LiPt4Te8 [F-43m]
functional: ML-PBEsol
estimated E_g: 0.0 eV